Surrogate-model predictions

* baddeleyite (ZrO2), nitrogen–iron defect pair (N_i–Fe_Zr): ML-estimated HSE binding energy of the complex (Fe_Zr[−] + N_i[+] → (Fe_Zr-N_i)[0], positive if bound) 0.96 eV